the amorphous SiO₂–crystalline IrMo interface was studied in ML-r2SCAN (remark: a learned potential made the glass), where its unrelaxed work of adhesion equals 1.49 J m-2.